# Values estimated by a neural network for materials that may not exist (not calculations)

ML-r2SCAN with HSE06 band edges predicts that F_S in ZnP2S6 [C2/c] (under the most favorable growth conditions for the defect) (remark: further charges may be stable) has a defect formation energy of the -1 charge state for EF at the valence band edge of 2.90 eV.
ML-r2SCAN with HSE06 band edges predicts that an YSe/InGaP2(001) Schottky junction (remark: this method failed a lab check) has a Schottky barrier to the valence band of 0.91 eV.
ML-r2SCAN+rVV10 predicts that a Pt(111) (Fm-3m)/NiSb2(010) (Pnnm) junction has a contact potential difference of 1.08 eV.
ML-hybrid DFT (HSE06) predicts that Li_Hg in Hg2CaO2Br2 [P2_1/c] (remark: further charges may be stable) has a trap depth Ec − Et (0/-1) of 1.74 eV.
ML-r2SCAN+U gives NiGeSc2O6 [R-3] a hole eff. mass (c direction) of 3.4 m₀.
ML-r2SCAN+U and HSE06 predicts that V2PtO6 [Pbcn] has an optical birefringence of 0.360.
ML-r2SCAN+rVV10 with HSE06 band edges predicts that N on Se's site in AgInP2Se6 [P-31c] (in the growth that favours it most) (remark: further charges may be stable) has a defect formation energy of the 0 charge state for EF at the valence band edge of 2.63 eV.
ML-r2SCAN+rVV10 predicts that Sc5NSe4 [Immm] has an energy of the lowest-lying plasmon of 15.9 eV.
ML-DFT (r2SCAN) gives AgSr2Ge7 [P-4m2] an energy of the lowest-lying plasmon of 13.6 eV.
ML-r2SCAN+rVV10 gives a NbN(100) (Fm-3m)/NbP(001) (I4_1md) junction, lattice match 3 a shortest interatomic distance across the interface of 2.20 Å.
ML-DFT (r2SCAN) gives Si3Ni4Pd [Pmma] a spin polarisation at the Fermi level of 5 %.
ML-DFT (r2SCAN) gives Na9Eu5Li6 [Cmcm] a resistivity scaling figure of merit ρλ for the best axis of 41.3 ×10⁻¹⁶ Ω m².
ML-DFT (r2SCAN) gives Ni4V3Al2 [P-4m2] an interband ε2 at 3 eV of 20.5.
ML-DFT (r2SCAN) gives BaSr2Ag2Ge2 [R-3m] an interband ε2 at 3 eV of 9.4.
ML-DFT (r2SCAN) predicts that Ga8Ir3Al3 [Immm] has an interband ε2 at 1 eV of 30.5.
ML-DFT (r2SCAN) predicts that Au2NiF8 [P2_1/c] has a mdh* of 11.0 m₀.
ML-DFT (r2SCAN) predicts that Pd3PbC [Pm-3m] has an interband ε2 at 5 eV of 8.32.
ML-DFT (r2SCAN) gives MgSeO4 (magnesium selenate) [Pnma] an electronic polarisability of 6.61 Å³ per formula unit.
ML-r2SCAN+U gives Nb3GaBi6O18 [P1] an electron DOS effective mass of 1.81 m₀.
ML-DFT (r2SCAN) predicts that Nb14AlSn [P4/mmm] has a C11 of 232 GPa.
ML-DFT (r2SCAN) predicts that AuFe8B8 [Immm] has a R(650 nm) of 54.0 %.
ML-r2SCAN+U predicts that Sr10ScTiIr4Pb3O24 [Cmm2] (at 300 K) has a phonon thermal diffusivity Dph of 0.85 mm²/s.
ML-DFT (r2SCAN) predicts that Al12CoZn [Amm2] has a 700–1350 nm absorption cross section per volume of a sphere in water in the small-particle limit of 1.76 μm²/μm³.
ML-r2SCAN+U shifted to the HSE06 gap gives MoSnZrO6 [P4_2nm] a photovoltaic efficiency limit of a 0.5 μm film from direct optical transitions of 19.2 %.
ML-DFT (r2SCAN) gives Ga3Mo4Ti2N3 [C2/c] a resistivity–mean free path product (ρλ) of 19.1 ×10⁻¹⁶ Ω m².
ML-r2SCAN+U predicts that SrCoO3 (strontium cobaltite) [C2/c] has a B of 95 GPa.
ML-hybrid DFT (HSE06) predicts that F on O's site in ZnSb2O4 [P42/mbc] (remark: further charges may be stable) has a trap depth Ec − Et (+1/0) of 0.33 eV.
ML-DFT (r2SCAN) predicts that Co3MgB2 [P6_422] has an atomisation energy per atom of 4.88 eV per atom.
ML-r2SCAN+rVV10 shifted to the HSE06 gap predicts that KCaRhCl6 [P-31c] has a direct absorption onset at α = 1 μm⁻¹ of 3.66 eV.
ML-DFT (r2SCAN) predicts that KBO2 (potassium metaborate) [R-3c] has a centre of the most intense infrared absorption band of 1359 cm⁻¹.
ML-DFT (r2SCAN) gives Sn4Ni15Si [P4/mmm] a Fermi velocity vF (rms) of 1.93 ×10⁵ m/s.
ML-DFT (r2SCAN) gives Pd4NbMg3 [P4/mmm] a C12 of 65 GPa.